Machine-learning estimates, not calculations

SrTiO3 (space group I4/mcm), migration of interstitial nitrogen, tetragonal, charge -3 by estimated r2SCAN => activation energy for migration 1.62 eV
SiC (space group P63mc), Co migration by the interstitial mechanism, 4H, charge 0 by ML-r2SCAN => rate-limiting migration barrier 1.44 eV
ZnSe (space group F-43m), Ga migration by the interstitial mechanism, zinc-blende, charge +1 by ML-r2SCAN => migration barrier 0.94 eV
monoclinic hafnia (space group P2₁/c), vanadium interstitial migration, +2 charge state by estimated DFT-r2SCAN => migration barrier 2.89 eV
Ga2O3, mobile interstitial B with charge -1, β-phase by estimated r2SCAN => rate-limiting migration barrier 1.59 eV
ZrO2, interstitial Fe atom in the +1 charge state, tetragonal by ML-predicted HSE06 => rate-limiting migration barrier 1.96 eV
WS2 (space group P63/mmc), migration of interstitial Ga, bulk 2H, charge +1 by surrogate HSE06 => activation energy for migration 1.31 eV
In2O3 (space group Ia-3), migration of interstitial I, bixbyite, charge +1 by estimated HSE06 => migration barrier 1.21 eV
GeO2 (space group P3121), W migration by the interstitial mechanism, α-quartz, charge +3 by ML-estimated r2SCAN => rate-limiting migration barrier 1.53 eV
ZnS, Br_S–V_S pair in the +1 charge state, zinc-blende by estimated r2SCAN => rate-limiting migration barrier 2.56 eV
Sc2O3 (space group Ia-3), interstitial Pd [+2], bixbyite by estimated HSE06 => migration barrier 1.93 eV
GaAs, Pd_i in the 0 charge state, zinc-blende by surrogate r2SCAN => migration barrier 0.38 eV
BeO, Pd on interstitial sites carrying total charge +2, wurtzite by surrogate r2SCAN => hopping barrier for long-range diffusion 1.26 eV
GaSb (space group F-43m), diffusing Sn interstitials in the -2 charge state, zinc-blende by ML-r2SCAN => activation energy for migration 1.07 eV
C (space group Fd-3m), Zn migration by the interstitial mechanism, diamond-cubic, charge +2 by ML-predicted r2SCAN => migration energy 1.31 eV
zinc-blende GaP, Ga-site Sb with an adjacent Ga vacancy carrying total charge -1 by surrogate r2SCAN => migration enthalpy 2.34 eV